These calculated values have been blurred a little, so none is exact.

The approximate HSE06 result for the 3D migration energy barrier Em of interstitial palladium (Pd(i)) diffusion in fluorite-type CaF2 (q = +2, unpaired electrons: 2) (remark: r2SCAN's barrier changed by -0.37 eV from the smaller supercell to the larger, so it may not be converged in the cell's size) is about 2.31 eV.
For Ag on Zn's site next to a vacancy of O in wurtzite ZnO (P63mc), the (+/-) CTL above the VBM expected from approximate HSE06 is about 1.18 eV.
The short answer is that the approximate r2SCAN with HSE06 band edges Ec − EF at the interface for an AuSn/GaAs(001) Schottky junction (remark: this method failed its lab check) is 1.01 eV.
For a system consisting of diffusion of the Cr(Nb)-V(Nb) complex in bcc Nb, the approximate r²SCAN max. ETS over solute jumps is about 0.95 eV.
Estimated binding energy of the complex for neutral pair from neutral constituents (energy cost of separating the pair) for C on O's site next to Sn on Hf's site in monoclinic HfO2 (P21/c) (approximate HSE06): about 0.89 eV.
Within approximate r²SCAN, the relative energy ΔE (substituting for As in GaAs atomic layer 7, main interface site = 0) for P in place of As at the interface of AlAs on GaAs(001) (1.56×10¹⁴ per cm²) comes to 0.15 eV.
The predicted valence band offset Ev(InSe) − Ev(Sb2Te3) for a Sb2Te3/InSe heterobilayer (remark: this method failed a lab check: barrier for holes), using approximate r2SCAN+rVV10 with HSE06 band edges, is -1.0 eV.
[approximate r2SCAN+rVV10 with HSE06 band edges] The conduction band offset Ec(CuCrO2) − Ec(MgF2) for the CuCrO2(1-102)/MgF2(100) heterointerface is about -1.35 eV.
The max. ETS over solute jumps obtained with approximate r²SCAN for diffusion of the Bi(Ge)-V(Ge) complex in diamond-cubic Ge (q = -2, unpaired electrons: 1) (remark: At the lowest form or the saddle a carrier is only weakly bound, and spreads over much of the supercell; The program warned of excitonic_instability at the lowest form or on the highest hop, so an electronic state may not be the lowest) is 0.2 eV.
